# Machine-learning estimates for materials that may not exist

At the ML-r²SCAN level, Ra$_2$Sr$_2$Lu$_2$SbAsO$_{12}$ (#14) (at T = 300 K) shows a lattice thermal conductivity κ$_{pure}$ of isotopically pure material of 2.22 W/m-K.
According to ML-r²SCAN, Si$_{0.8}$B$_{0.11}$Al$_{0.09}$O$_{0.99}$N$_{0.607}$ glass (remark: a learned potential made the glass) has a static dielectric constant of 5.59.